Estimates for ideal, clean interfaces

Calculations on Nb2Se (001) on a Pd7Se4 (010) substrate with ML-r²SCAN+rVV10 yield a work of separation of 1.68 J/m^2.